# Predictions of a model fitted to DFT for materials that may not exist

1. Fm-3m CoSi2(111) on P63/mmc MoTe2(0001): ML-r2SCAN+rVV10 with HSE06 band edges (remark: this method failed a lab check) electron barrier height 0.67 eV
2. Cu6InGa (space group Pmm2), (010) surface: ML-DFT (r2SCAN) E_surf 1.21 J m-2